Pb2SnTiO6 in R3m
functional: ML-HSE06
static dielectric constant: 106

Rb2Cd(N3)4 in C2/m
functional: ML-r2SCAN
static dielectric constant: 6.1

magnesium molybdate (MgMoO4) in C2
functional: ML-r²SCANh
static dielectric constant: 7

TbTi2B3O10 in R3
functional: ML-r2SCAN
static dielectric constant: 17

K20Dy4Cu5C6N35 in C2
functional: ML-r2SCAN
static dielectric constant: 10

Sr10As2Se7 in Pnnm
functional: ML-r2SCAN
static dielectric constant: 13

NaZnF3 in Cmcm
functional: ML-r²SCAN+U and HSE06
static dielectric constant: 8

NiGe2O6 in Pbca
functional: ML-r2SCAN
static dielectric constant: 16

C4H6FN3Zn in I-42d
functional: ML-r²SCAN and r²SCAN+rVV10
static dielectric constant: 4.1

Cd2SnGeP4 in I-4
functional: ML-r²SCANh
static dielectric constant: 12

Rb3Ho(PO4)2 in P-3m1
functional: ML-r2SCAN
static dielectric constant: 10

Tb2O2Se in P-3m1
functional: ML-r2SCAN
static dielectric constant: 13

Cu2MnZr2O8 in Pmn21
functional: ML-r²SCAN+U, with HSE06's ε∞
static dielectric constant: 18

SrAg2SiSe3S in P1
functional: ML-r²SCAN and r²SCAN+rVV10
static dielectric constant: 13

AgAlSSe in Cc
functional: ML-r²SCAN and r²SCAN+rVV10
static dielectric constant: 8

Ca2ZrVO6 in P2_1/c
functional: ML-r2SCAN
static dielectric constant: 55

MgGa2SiAg2Se6 in P-3
functional: ML-r²SCAN and r²SCAN+rVV10
static dielectric constant: 11

Sr2CaH6 in P2_1/c
functional: ML-r2SCAN
static dielectric constant: 10

Li2Ni5O10 in C2/m
functional: ML-r²SCAN+U and PBEsol+U
static dielectric constant: 13

BaEr4Si5O17 in P2_1/m
functional: ML-r²SCAN and HSE06
static dielectric constant: 10

BaAgP in P2_13
functional: ML-r²SCAN+rVV10
static dielectric constant: 21

Sr2TmBiO6 in P2_1/c
functional: ML-r2SCAN
static dielectric constant: 18

lithium hexafluoroniobate (LiNbF6) in R-3
functional: ML-r2SCAN
static dielectric constant: 6.4

NiZn(CO3)(OH) in P1
functional: ML-r2SCAN
static dielectric constant: 7

RbNaAc3Al3H4O12 in R-3m
functional: ML-r²SCAN+D4
static dielectric constant: 15

distrontium stannate (Sr2SnO4) in Pbam
functional: ML-r²SCAN and r²SCAN+rVV10
static dielectric constant: 12

Ba4Ru2O9 in I-4
functional: ML-HSE06
static dielectric constant: 21

GaAgGeBi2Te6 in Pmc2_1
functional: ML-r²SCAN and r²SCAN+rVV10
static dielectric constant: 36

MgHg4S5 in R3m
functional: ML-r²SCAN and r²SCAN+rVV10
static dielectric constant: 17

Sr4GaNbO8 in P2_1/c
functional: ML-r2SCAN
static dielectric constant: 24

B15As4P in Fmm2
functional: ML-r2SCAN
static dielectric constant: 8

Ga3SbS3 in Cm
functional: ML-r2SCAN
static dielectric constant: 11